Output of a DFT surrogate for materials that may not exist

[ML-r2SCAN] barium strontium chromium oxide BaSrCr₂O₈ (P2₁): electronic permittivity = 3.26